| crystal | space group | system | theory | remark | result |
|---|---|---|---|---|---|
| NiRh5Zn6 | Immm | - | ML-DFT-r2SCAN | - | plasma frequency ωp 5.6 eV |
| (31-1) Sr2PdIrO6 surface | C2/m | from the bulk band edges | ML-DFT-r2SCAN | - | VBM depth below vacuum 5.2 eV |
| CsW3O8 | C2/m | - | ML-DFT-HSE06 | - | clamped-ion dielectric permittivity ε(∞) 4.3 |
| Ba3Ho6Ta4O22 | Amm2 | interchange of one Ba atom and one Ta atom, charge: 0 | ML-r2SCAN+U | - | formation energy of a close antisite pair 4.4 eV |
| Mg4CoCu3 | Pmm2 | Mg and Cu on each other's sites, charge: 0 | ML-DFT-r2SCAN | - | formation energy of a close antisite pair 0.5 eV |
| Th13N14 | P-1 | - | ML-DFT-r2SCAN | - | formation enthalpy -1.7 eV per atom |
| trigonal BaMg2Sb2(0001)/orthorhombic KAs(001) heterointerface | - | - | ML-r2SCAN+rVV10 with HSE06 band edges | - | band offset VBM(BaMg2Sb2) − VBM(KAs) -0.1 eV |
| HfZr3O8 | I-42m | interstitial Al | an ML model of the study of a defect (r2SCAN, against HSE06's band edges, with one trapped carrier's self-interaction removed) | further charges may be stable | formation energy of the defect with the Fermi level at mid-gap, under growth conditions that favour it -1.0 eV |
| RbSc2TaO6 | R-3 | - | ML-DFT-r2SCAN | - | r2SCAN high-frequency relative permittivity 3.3 |
| Ti2CCl2 contact to single-layer SnS2 | - | - | ML-r2SCAN+rVV10 | - | rigid work of separation 0.2 J/m² |
| Ti3Pt5/ZnO(10-10) stack | - | - | ML-r2SCAN with HSE06 band edges | this method failed a lab check | Schottky barrier to the conduction band -0.2 eV |
| In0.625Al0.375As0.875Sb0.125/In0.1875Ga0.8125Sb on InP(110) | - | - | ML-HSE06 with spin–orbit coupling | this method failed a lab check | band offset VBM(In0.625Al0.375As0.875Sb0.125) − VBM(In0.1875Ga0.8125Sb) -0.9 eV |